Estimates, from a fitted model

Columns: ML-estimated Debye temperature [K]; ML-estimated Young modulus [gigapascals]; ML-estimated atomic volume [Å³]; ML-estimated enthalpy of formation [eV per atom]
P6/mmm HoB6Pb6, 240 105 17.74 0.07
Fmmm Eu2Ru5B4, 350 213 13.92 -0.44
FeIrPb$_5$, 140 60 23.8 0.06
Ca$_3$Ir, 220 45.4 29.0 -0.32
Ru$_{0.95}$Co$_{0.05}$, 530 458 13.53 0.03
GePdTa, 270 159 15.44 -0.45
Ru0.4Pt0.6, 360 337 14.48 0.01
Ce$_{0.32}$Gd$_{0.68}$, 150 44.5 33.7 -0.08